At the ML-r²SCAN level, Hf6NiAs2 in P-62m shows a DFT+SOC formation energy of -0.72 eV per atom.